Surrogate-model predictions

compound & theory & work of interfacial separation [J/m^2] \\
\hline
Zr2InN(0001)/PrCd(111) interface & ML-estimated r2SCAN+rVV10 & 2.43 \\